Estimated by a model fitted to DFT

Formula; Case; Method; Result
4H-SiC; carbon–palladium complex (C_Si–Pd_C); ML-predicted HSE06; pairing energy ((C_Si-Pd_C)′′ from C_Si^× + Pd_C′′, energy cost of separating the pair) 1.91 eV
low quartz (SiO2); iron–vacancy complex (Fe_Si–V_Si); surrogate HSE06; pairing energy ((Fe_Si-V_Si)^•• from Fe_Si^• + V_Si^× + h⁺, energy cost of separating the pair) 2.15 eV